Machine-learning estimates, not calculations

Task: estimate the estimated r2SCAN+rVV10 result for TiN (100)/Te (101̄0) (remark: this method failed a lab check: work of separation).
Answer: separation work 0.72 J/m²